Estimated by a model fitted to DFT

[estimated r2SCAN+rVV10] CrO₂(100)/InAs(110) interface (remark: this method failed a lab check: work of separation): W_sep = 1.25 J/m2
[estimated r2SCAN+rVV10] Zr₅Al₃C(0001)/Pd(110) interface: W_sep = 4.9 J/m2
[estimated r2SCAN+rVV10] SrTl(100)/LuPd(110) interface: W_sep = 1.79 J/m2
[estimated r2SCAN+rVV10] MgF₂(101)–AgMg(110) interface (remark: this method failed a lab check: a work of adhesion's change between two substrates): W_sep = 0.78 J/m2
[estimated r2SCAN+rVV10] Pm-3m YPd3(111) on Fm-3m VH2(111): W_sep = 2.63 J/m2
[estimated r2SCAN+rVV10] P-4m2 InGaP2(100) [zincblende (110)] on F-43m InP(110): W_sep = 1.78 J/m2
[estimated r2SCAN+rVV10] LaAlO₃(11−20)–Ag(001) interface (remark: this method failed a lab check: a work of adhesion's change between two substrates): W_sep = 0.81 J/m2
[estimated r2SCAN+rVV10] Fm-3m TiC(100) on I4/mmm Cs2HgO2(001) (remark: this method failed a lab check: work of separation): W_sep = 0.36 J/m2
[estimated r2SCAN+rVV10] CdSnAs₂(100)/cubic CuI(100) interface: W_sep = 0.6 J/m2
[estimated r2SCAN+rVV10] Sr₂Ru₃O₁₀(10-1)/TaN(10-10) (P-6m2) interface: W_sep = 2.54 J/m2
[estimated r2SCAN+rVV10] A15 W(110)/TaP(001) interface: W_sep = 5.21 J/m2
[estimated r2SCAN+rVV10] Au(001) on LaPO4(010) (monazite structure) (remark: this method failed a lab check: a work of adhesion's change between two substrates): W_sep = 0.55 J/m2
[estimated r2SCAN+rVV10] HgPo(100)/Na₂PtO₂(010) interface (remark: this method failed a lab check: work of separation): W_sep = 0.94 J/m2
[estimated r2SCAN+rVV10] Cmcm V2B3(010) on Fm-3m HfO2(111) (remark: this method failed a lab check: work of separation): W_sep = 2.31 J/m2
[estimated r2SCAN+rVV10] BaPd(111)/PtSi(100) interface: W_sep = 2.18 J/m2
[estimated r2SCAN+rVV10] Zr(10-10)/PtS₂(0001) interface (remark: this method failed a lab check: work of separation): W_sep = 2.98 J/m2
[estimated r2SCAN+rVV10] Mo₃Si(111)/ZrTe₂(0001) interface: W_sep = 1.84 J/m2
[estimated r2SCAN+rVV10] I4/mmm NbPd3(001) on Pm-3m NbIr3(100): W_sep = 6.95 J/m2
[estimated r2SCAN+rVV10] P21/c La2Si2O7(011) on Pnma GdScO3(100): W_sep = 1.25 J/m2
[estimated r2SCAN+rVV10] Pm-3m NbRh3(110) on P21/m MoTe2(001): W_sep = 1.84 J/m2
[estimated r2SCAN+rVV10] Ti₄O₅(100)/Cr₃Si(100) interface: W_sep = 3.35 J/m2
[estimated r2SCAN+rVV10] Fm-3m CoSi2(111) on P42/mnm MoO2(101): W_sep = 2.08 J/m2
[estimated r2SCAN+rVV10] NiSi(011)–RuAl(110) interface (remark: this method has passed no lab check, and failed one on pairs that react): W_sep = 3.61 J/m2
[estimated r2SCAN+rVV10] Li-terminated LiAlO₂(101)–Ce(111) interface (remark: this method failed a lab check: a work of adhesion's change between two substrates): W_sep = 1.14 J/m2
[estimated r2SCAN+rVV10] Fe₄N(100)/TbTe(100) interface: W_sep = 2.14 J/m2
[estimated r2SCAN+rVV10] Ag₂ZnSnS₄(110)/BiCuS₂(001) interface: W_sep = 0.59 J/m2
[estimated r2SCAN+rVV10] Ta₂C(01−11)–Be(0001) interface (remark: this method has passed no lab check, and failed one on pairs that react): W_sep = 3.69 J/m2
[estimated r2SCAN+rVV10] TaN(11-20) (P-6m2)/LaS(100) interface: W_sep = 2.16 J/m2
[estimated r2SCAN+rVV10] Pd₄S(100)/Ta(110) interface: W_sep = 4.83 J/m2
[estimated r2SCAN+rVV10] Li(110)/ZrB₁₂(110) interface: W_sep = 3.02 J/m2
[estimated r2SCAN+rVV10] P63/mmc Ti(0001) on P63/mmc Be(10-10): W_sep = 4.26 J/m2
[estimated r2SCAN+rVV10] I4/m Hf5Te4(110) on P-421c Pd4S(110): W_sep = 2.55 J/m2